Values estimated by a neural network for known or invented materials (not calculations).

## I4/mcm SrS2(112) on Immm CsS(101)
ML-r2SCAN+rVV10 with HSE06 band edges results
band offset VBM(SrS2) − VBM(CsS): 1.02 eV

## Fm-3m GeTe(110) on P-3m1 ZrSe2(0001), fit 2
ML-r2SCAN+rVV10 with HSE06 band edges results
band offset VBM(GeTe) − VBM(ZrSe2): 0.80 eV

## Fm-3m NaCl(100) on P-3m1 ZrSe2(0001)
ML-r2SCAN+rVV10 with HSE06 band edges results
band offset VBM(NaCl) − VBM(ZrSe2): -1.67 eV

## YPtSb(110) (F-43m) covered by Ca2ZnN2(110) (I4/mmm), coincidence cell 3
ML-r2SCAN+rVV10 with HSE06 band edges results
band offset VBM(Ca2ZnN2) − VBM(YPtSb): -1.61 eV